Compound	Space group	Theory	Enthalpy of formation [eV/atom]
Y2ZnDy2	C2/m, No. 12	ML-r2SCAN	-0.12